# A fitted model's guesses for materials that may not exist (not simulated directly)

We ran ML-r2SCAN+rVV10 on a-Te0.38Se0.35Mg0.27 (remark: a learned potential made the glass) and found that its E is 28.8 GPa.
We ran ML-r²SCAN on YCu5 (space group #191) (remark: without LO-TO splitting) and found that its maximum zone-center phonon frequency (no LO-TO splitting) is 271 cm^-1.
We ran ML-r²SCAN on Mn2Sn4Ge3Si (space group #115) and found that its compression modulus is 57 GPa.
We ran an ML model of a dielectric-dependent hybrid+SOC on the β-AlInxGa1−xO3 (x = 0.5)/β-Al1.5In0.25Ga0.25O3 heterojunction on β-In0.5Ga1.5O3(010) (remark: this method failed a lab check) and found that its valence band offset (β-AlIn0.5Ga0.5O3 relative to β-Al1.5In0.25Ga0.25O3) is 0.11 eV.
When amorphous Si54B20Y18Al8 oxide is calculated with ML-r2SCAN+rVV10 (remark: a learned potential made the glass), the density (d) is 2.84 g/cm3.
When C2/m SrBi2O4(100) on Pm-3m SrTiO3(100), fit 2 is calculated with ML-r2SCAN+rVV10 with HSE06 band edges, the valence band offset (SrBi2O4 relative to SrTiO3) is 0.52 eV.
When the (301) surface of Os8Rh (space group #139) is calculated with ML-r²SCAN, the E_vac − EF is 5.35 eV.
When a-Ba0.54Si0.32Ga0.14O1.39 is calculated with ML-r²SCAN (remark: a learned potential made the glass), the total dielectric constant (electronic + ionic) is 12.1.